Task: estimate the ML-r2SCAN+rVV10 result for ML BiOBr in contact with As (0001).
Answer: unrelaxed interfacial cleavage energy 0.24 J/m²

Task: estimate the ML-r2SCAN+rVV10 result for monolayer phosphorene on graphite.
Answer: unrelaxed interfacial cleavage energy 0.34 J/m²

Q: What does ML-r2SCAN+rVV10 give for monolayer ZrSe2 on Zr(0001)?
A: The unrelaxed interfacial cleavage energy is 2.46 J/m².

Task: estimate the ML-r2SCAN+rVV10 result for monolayer phosphorene on TaS2.
Answer: unrelaxed interfacial cleavage energy 0.33 J/m²

Task: estimate the ML-r2SCAN+rVV10 result for ML α-In2Se3 (tetrahedral In down) in contact with TiN (100).
Answer: unrelaxed interfacial cleavage energy 0.57 J/m²

Q: What does ML-r2SCAN+rVV10 give for ML WSSe (S side down) in contact with Ru (11-20)?
A: The unrelaxed interfacial cleavage energy is 1.80 J/m².

Q: What does ML-r2SCAN+rVV10 give for ML HfS2 in contact with Os (0001)?
A: The unrelaxed interfacial cleavage energy is 1.40 J/m².

Q: What does ML-r2SCAN+rVV10 give for ML PbI2 in contact with Ta (100)?
A: The unrelaxed interfacial cleavage energy is 2.47 J/m².

Task: estimate the ML-r2SCAN+rVV10 result for ML ZrS3 in contact with TaC (100).
Answer: unrelaxed interfacial cleavage energy 0.85 J/m²

Q: What does ML-r2SCAN+rVV10 give for ML ZrSe2 in contact with Y (0001)?
A: The unrelaxed interfacial cleavage energy is 2.37 J/m².

Q: What does ML-r2SCAN+rVV10 give for ML HfS2 in contact with Os (10-10)?
A: The unrelaxed interfacial cleavage energy is 1.88 J/m².

Q: What does ML-r2SCAN+rVV10 give for ML InSe in contact with Zn (0001)?
A: The unrelaxed interfacial cleavage energy is 0.35 J/m².